(H₃O)VO₃·2H₂O (P2₁2₁2₁) / ML-DFT-HSE06 / estimated band-gap energy 4.83 eV
NaYMgH12Ir2 (Cm) / an ML model of an optimally tuned hybrid with spin-orbit coupling / estimated band-gap energy 4.73 eV
CoGeTe (P2₁/c) / ML-DFT-HSE06 / estimated band-gap energy 0.71 eV
La4AlIn3C12N24 (F222) / ML-DFT-HSE06 / estimated band-gap energy 3.87 eV
Hg₅Ag₃Li₂Cs₅Se₁₀ (P-1) / ML-DFT-HSE06 / estimated band-gap energy 1.93 eV
EuFrSb (P4/nmm) / ML-DFT-HSE06 / estimated band-gap energy 1.39 eV
LiYSe₂ (R-3m) / ML-DFT-HSE06 / estimated band-gap energy 2.39 eV
NiSi₂Se₅ (Cmcm) / ML-DFT-HSE06 / estimated band-gap energy 1.29 eV
SrCuP2O7 (P21/c) / ML-DFT-HSE06 / estimated band-gap energy 4.39 eV
CsAgCeBr6 (P-31c) / ML-DFT-HSE06 / estimated band-gap energy 1.83 eV
Ti₂Ca₂Si₂C (I4/mmm) / ML-DFT-HSE06 / estimated band-gap energy 0.00 eV
NaLiSb2Mo2O12 (Imma) / ML-DD-RSH-CAM with spin-orbit coupling / estimated band-gap energy 5.12 eV
NiRu₃Si₂ (Fmm2) / ML-DFT-HSE06 / estimated band-gap energy 0.00 eV
Nb2WMoO11 (P21/m) / ML-DFT-HSE06 / estimated band-gap energy 2.87 eV
Be4AlAsSe4 (Cmmm) / ML-DFT-HSE06 / estimated band-gap energy 2.65 eV
BaLi₂SiS₄ (I-42m) / an ML model of an optimally tuned hybrid / estimated band-gap energy 4.60 eV